Approximate values from a learned model for possibly hypothetical materials (not calculations).

We ran ML-r2SCAN meta-GGA on intermetallic In3Cu7Pt7Rh [Cmmm, No. 65] and found that its B/G is 3.3. We ran ML-r2SCAN meta-GGA on the sodium selenide Na2Se [Fm-3m, No. 225] and found that its B/G is 1.6. When the neodymium osmium germanide NdOs4Ge12 [Im-3, No. 204] is calculated with ML-r2SCAN meta-GGA, the B/G is 2.0. We ran ML-r2SCAN meta-GGA on Ga4Al3Mg15Pr48Sb [P-6, No. 174] and found that its B/G is 2.0.